Surrogate-model predictions for materials that may not exist (not first-principles results):

formula & functional & remark & work of adhesion (at most twice the metal's surface energy) [J/m²] \\
\hline
Ba(110) in contact with Mo-ended tungsten carbide-type MoC(0001) & ML-r2SCAN+rVV10 & this method failed a lab check & 0.79 \\
Au(001) in contact with shcherbinaite-type V2O5(001) & ML-r2SCAN+rVV10 & this method failed a lab check & 0.57 \\
Al3Sc(111) in contact with B-type pentoxide-type Ta2O5(110) & ML-r2SCAN+rVV10 & this method failed a lab check & 1.23 \\
Cr(110) in contact with ilmenite-type MgTiO3(10−14) & ML-r2SCAN+rVV10 & this method failed a lab check & 1.80 \\